Within ML-r2SCAN+U, the (001) surface of GaCrO4 (I41/a) (from the bulk band edges) is found to have an ionization energy of 6.93 eV.
BaCa2Pb4S7 (P4/nnc) was studied in ML-HSE06, where its predicted band gap equals 1.57 eV.
Within ML-HSE06+SOC, the Ga0.8125Al0.1875Sb/Al0.375In0.625As interface, strained to InP (001) (remark: this method failed a lab check) is found to have an electron barrier from the first layer into the second of -0.58 eV.
ZrNbGaC (P-6m2) was studied in ML-r2SCAN, where its energy of formation equals -0.73 eV/atom.
cubic ZnZrF6 was studied in ML-r2SCAN, where its bulk modulus equals 93 GPa.
A (-111)-oriented surface of C4H10N4Na2O7 (P-1) was studied in ML-r2SCAN, where its ionization energy equals 5.73 eV.
Ta(110) on SrO(001) (rock salt structure) was studied in ML-r2SCAN+rVV10 with HSE06 band edges, where its electron barrier equals 0.60 eV.
PdZr4In (P-6) was studied in ML-r2SCAN, where its shear modulus equals 40.7 GPa.
Within ML-r2SCAN+rVV10, KScTe2 (P6_3/mmc) is found to have a static permittivity of 13.4.
Within ML-r2SCAN, UMn2 (Fd-3m) is found to have a predicted band gap of 0.00 eV.
MgSiN2 (I4/mmm) was studied in ML-B3LYP, where its static permittivity equals 11.3.
cubic C(100) with a TiSi2(010) (Cmcm) overlayer was studied in ML-r2SCAN+rVV10 (remark: this method failed a lab check), where its work of separation equals 4.59 J/m².
Within ML-HSE06, FeMgTe4 (Imm2) is found to have a predicted band gap of 0.16 eV.
Within an ML model of a dielectric-dependent hybrid+SOC, the BaTi0.25Zr0.75O3/Pb0.5Sr0.5HfO3 interface, strained to CaSnO3 (001) (remark: this method failed a lab check) is found to have a hole barrier from the first layer into the second of -1.10 eV.
Ti2Co3 (Fdd2) was studied in ML-PBEsol, where its bulk modulus equals 202 GPa.
P-3m1 Ge2As2Te5(0001) on P31c Si3N4(10-10) was studied in ML-r2SCAN+rVV10 with HSE06 band edges, where its valence offset (film less substrate) equals 1.51 eV.
Within ML-HSE06, a carbon-on-nitrogen substitution in Ga7BN8 (Cm) (remark: further charges may be stable) is found to have a transition level above valence band (0/-1) of 1.09 eV.
amorphous Si0.89Ta0.11Ox was studied in ML-r2SCAN (remark: a learned potential made the glass), where its static dielectric constant equals 4.55.
ScAl14N15 (Cmc2_1) was studied in ML-r2SCAN, where its hole mass equals 2.74 m_e.
Within ML-r2SCAN, YRhZn11 (C2/m) is found to have a plasma frequency of 4.67 eV.
Within ML-r2SCAN, Sc2Al8Au13 (I41/amd) is found to have a shear modulus of 36.0 GPa.
Within ML-HSE06+SOC, the Al0.125Ga0.875As0.9375P0.0625/Al0.1875Ga0.8125As0.6875Sb0.3125 interface, strained to InP (110) (remark: this method failed a lab check) is found to have a hole barrier from the first layer into the second of -0.19 eV.
GdFeH12N4F6 (C2/m) was studied in ML-r2SCAN+rVV10, where its mean electron mass equals 34 m_e.
Within ML-r2SCAN+U, LiMgMnMoO4 (I-4m2) is found to have an energy of formation of -2.24 eV/atom.
Rb3Ni2SbO6 (P6_3/mcm) was studied in ML-r2SCAN+U, where its predicted band gap equals 3.16 eV.
a Pt5Ga3/O-terminated diamond(100) Schottky contact was studied in ML-r2SCAN with HSE06 band edges (remark: this method failed a lab check), where its electron barrier equals 3.03 eV.
tetragonal ZrSiS(001) on an orthorhombic Sr2Ta2O7(010) substrate was studied in ML-r2SCAN+rVV10 with HSE06 band edges (remark: this method failed a lab check), where its electron barrier equals 1.42 eV.
Within ML-r2SCAN, Tl2MnSnSe4 (I-42m) is found to have a shear modulus of 13.4 GPa.
Within ML-r2SCAN+rVV10, amorphous Se0.84S0.1Sb0.06 (remark: a learned potential made the glass) is found to have a formation energy of 0.07 eV/atom.
Within ML-HSE06, Mg2TeSe (R-3m) is found to have a predicted band gap of 1.20 eV.
amorphous Hf53Al47 oxynitride with 38% N was studied in ML-r2SCAN with HSE06's shift (remark: a learned potential made the glass; this method failed a lab check), where its predicted Tauc gap equals 3.83 eV.
Cd3Al2Sn3As8 (I-43m) was studied in ML-r2SCAN and r2SCAN+rVV10, where its electronic permittivity equals 12.6.